Approximate values: calculated results with some random noise added.

Note that the approximate r2SCAN+rVV10 with HSE06 band edges valence offset (film less substrate) for a film of orthorhombic SrCO3(101) on tetragonal Zr3GeO8(001) is 0.6 eV.
Modelling a film of triclinic In4Sn3O12(001) on tetragonal CdAs2(100) with approximate r2SCAN+rVV10 with HSE06 band edges, one finds that the valence offset (film less substrate) is about -2.71 eV.
For a system consisting of a film of orthorhombic RuAs2(010) on tetragonal ZnGeP2(101), the approximate r2SCAN+rVV10 with HSE06 band edges valence offset (film less substrate) is -0.3 eV.
Turning to Fm-3m CaTe(100) on I4/mmm SrO2(001), the approximate r2SCAN+rVV10 with HSE06 band edges valence offset (film less substrate) amounts to about 2.4 eV.
With the approximate r2SCAN+rVV10 with HSE06 band edges functional, the valence offset (film less substrate) for Fm-3m PbS(111) on R-3m GaGeTe(0001) works out to 0.90 eV.
For a film of monoclinic HfS3(001) on zinc-blende BeTe(110), approximate r2SCAN+rVV10 with HSE06 band edges gives the valence offset (film less substrate) as -0.9 eV.
The valence offset (film less substrate) obtained with approximate r2SCAN+rVV10 with HSE06 band edges for a film of tetragonal BaTiO3(110) on trigonal BaZnO2(01-12) is -1.07 eV.
For reference, the approximate r2SCAN+rVV10 with HSE06 band edges valence offset (film less substrate) for a film of stannite Cu2CdGeTe4(110) on β-KBiS2(10-14) is about 1.44 eV.
